Estimates for ideal, clean interfaces

Crystal, Method, Remark, Work of separation [J/m²]
Ta(110)/BaO-terminated BaSnO3(001), ML-estimated r2SCAN+rVV10, this method failed a lab check: a work of adhesion's change between two substrates, 1.34
P-6m2 MoC(11-20) on P-3m1 Ti2O(10-10), ML-estimated r2SCAN+rVV10, -, 5.81
LuS(100)/WO3(001) interface, ML-estimated r2SCAN+rVV10, this method failed a lab check: work of separation, 1.97
Fm-3m CoSi2(111) on Pm-3m ScAl3(111), ML-estimated r2SCAN+rVV10, -, 2.64
Ge(111)/GaAs(111)B interface, ML-estimated r2SCAN+rVV10, -, 1.6
ZrTe(10-11)/YH2(110) interface, ML-estimated r2SCAN+rVV10, -, 1.94
CoSn(0001)/BeSe(110) interface, ML-estimated r2SCAN+rVV10, this method failed a lab check: work of separation, 1.13
Ti3InN(111)/V2GaC(0001) interface, ML-estimated r2SCAN+rVV10, -, 5.13
Nb(110) on ZrO2-ended BaZrO3(001) (cubic perovskite structure), ML-estimated r2SCAN+rVV10, this method failed a lab check: a work of adhesion's change between two substrates, 1.75
RuTe2(100)/CdZnTe2(001) [zincblende (100)] interface, ML-estimated r2SCAN+rVV10, -, 0.72
I4/mmm Gd2BiO2(001) on P4/mmm CoPt(001), ML-estimated r2SCAN+rVV10, -, 3.64
Pm-3m BaSnO3(110) on Pa-3 PtAs2(110), ML-estimated r2SCAN+rVV10, -, 1.5